Machine-learning estimates, not calculations

compound	method	remark	work of separation [J/m²]
Ta2C(01-11) on a CuGaSe2(101) substrate	ML-predicted r2SCAN+rVV10	this method failed a lab check: work of separation	1.85
TiB(001) on a cubic HfO2(111) substrate	ML-predicted r2SCAN+rVV10	this method failed a lab check: work of separation	1.87
NiSi3P4(100) on a RbI(100) substrate	ML-predicted r2SCAN+rVV10	-	0.26
Ni(001) on TiSi(001) (FeB structure)	ML-predicted r2SCAN+rVV10	this method has passed no lab check, and failed one on pairs that react	4.15